{"compound": "LiMg₄In₄B₁₀C₂", "space_group": "P6̄2m", "method": "ML-r²SCAN", "rms band velocity at the Fermi level [×10⁵ m/s]": 7.56}
{"compound": "Zr₆CN", "space_group": "R3̄m", "method": "ML-r²SCAN", "net spin moment [Bohr magnetons per atom]": 0.001}
{"compound": "LaMgPt₂Ga", "space_group": "Imm2", "method": "ML-r²SCAN", "maximum plasma frequency [eV]": 5.41}
{"compound": "CoCrBi₃", "space_group": "Cmmm", "method": "ML-r2SCAN+rVV10", "C33 [GPa]": 70}